Estimates, from a fitted model

Columns: ML-estimated compression modulus [GPa]; ML-estimated Debye temperature Θ_D [K]; ML-estimated formation enthalpy [eV per atom]; ML-estimated total thermal conductivity [W/(cm K)]; ML-estimated melting temperature [kelvins]
lanthanum silicide La₄Si₃: 57 249 -0.75 0.012 1600
O₇Yb₂Zr₂: 180 506 -3.8 0.025 2500
Li2Mg3SnAs4: 45 314 -0.63 0.029 1300
NiSnTeO₆: 180 497 -1.5 0.12 1600
Al-In-Ag compound Al₀.₃In₀.₇Ag₃: 90 197 -0.08 0.8 980
Nb0.59Mo0.41B2: 290 815 -0.60 0.69 2900
NdAl4Ba3O12: 100 427 -3.4 0.021 2000
W2CsS (P63/mmc): 45 163 -0.33 0.075 1500
Ho2Fe6MnO13: 160 486 -2.3 0.044 1700
K2SrGe2O6: 57 349 -2.3 0.018 1400
Ca₀.₉₉Mn₀.₀₁O₂H₂: 33 408 -2.0 0.13 1000
Ca₀.₁₂Mn₂.₄₃Al₁.₉₈Si₃Fe₀.₄₅₅₉Ru₀.₀₁₄₁O₁₂ (Ia-3d): 180 722 -2.9 0.046 1700
LuPO₃.₈S₀.₂: 150 451 -3.3 0.054 1800
barium manganese hydride BaMnH₉: 27 346 -0.18 0.022 700
barium cerium yttrium oxide BaCe₀.₇Y₀.₃O₂.₉₂₅: 110 375 -3.5 0.024 2200
Mn-V compound MnV₂ (Fd-3m): 200 492 -0.14 0.25 1900
Sr₃Mn₂Zn₂Pd₃O₁₅: 130 404 -1.8 0.021 1500
BGaTe₃ (R-3): 29 187 -0.20 0.019 910
strontium manganese indium phosphide Sr₂Mn₄In₃P₇: 58 290 -0.66 0.031 1400
Cu4GaSb3: 80 263 -0.11 0.36 870
Ba-Bi compound Ba₅Bi₃: 29 140 -1.1 0.009 1500
Nb2AlO2: 200 504 -2.0 0.10 2000
Mn-Ga-Cu compound MnGaCu: 90 343 -0.15 0.15 1000
CoPt5: 260 264 -0.04 0.43 1700
cadmium osmium fluoride Cd₂Os₂F₇: 100 263 -1.7 0.021 1100
titanium silver germanide Ti₅Ag₀.₃Ge₂.₇: 130 412 -0.65 0.064 1900
YOs4Bi12: 80 166 0.00 0.010 1100
Mn0.5Co0.5: 170 466 -0.15 0.56 1800
BRu₃: 310 439 -0.13 0.18 1900
SiAs6O11: 31 303 -1.6 0.018 800
Y-Rh compound YRh₃: 160 297 -0.52 0.24 1900